Machine-learning estimates for possibly hypothetical materials:

[ML-r2SCAN meta-GGA] Tc₃Fe in P6₃/mmc, (101̄0) surface plane: E_vac − EF = 4.62 eV